Estimates for ideal, clean interfaces

I4/mmm Hf3Te2(001) on P63/mmc WB2(0001) by ML-estimated r2SCAN+rVV10 -> work of separation 1.8 J/m²
orthorhombic Ti3B4(001) on a rhombohedral BaSiF6(11-20) substrate by ML-estimated r2SCAN+rVV10 (remark: this method failed a lab check: work of separation) -> work of separation 0.6 J/m²